Predictions of a model fitted to DFT for materials that may not exist (not calculations)

[ML-DFT (r2SCAN)] V2Pd5Au (Pbam), Au–Pd antisite pair, charge: 0: E_f (close antisite pair) = 0.1 eV
[ML-r2SCAN+rVV10] orthorhombic CsPbBr3(010) grown on BeTe(100), coincidence cell 2 (remark: this method failed a lab check): work of separation W_sep = 0.7 J/m^2